Machine-learning estimates, not calculations

ML-predicted HSE06 gives Sr substituting for Ga as a nearest neighbour of Sr on the Ga sublattice in ZB GaAs a binding energy for all-neutral constituents of 0.44 eV.

surrogate HSE06 predicts that Re on the La site next to a Cl interstitial in A-La2O3 has an association energy for Re_La(+2) + Cl_i(0) → Re_La–Cl_i(+2) of 0.76 eV.